Output of a DFT surrogate for possibly hypothetical materials:

N2 Rh1 Y1 (No. 166), (01-12)-oriented surface, from the bulk band edges by ML-HSE => E_vac − E_VBM 4.04 eV
Ca2[B3O3(OH)6](OH)·3H2O (No. 2) by ML-r²SCAN => shear modulus 28.5 GPa